tetragonal Ca₂ZnN₂ (001) with a cubic zinc gallate (100) overlayer; ML-r2SCAN+rVV10 (remark: this method failed a lab check); work of separation: 1.9 J/m²
Pd₅Ni₃ (R3̄m, No. 166); ML-r2SCAN; bulk modulus: 182 GPa
gallium (010)/lanthanum oxybromide (001); ML-r2SCAN+rVV10 with HSE06 band edges; electron barrier: 1.9 eV
BiAgOSe (P4/nmm, No. 129), (112) surface plane; ML-r2SCAN; ionization potential: 4.8 eV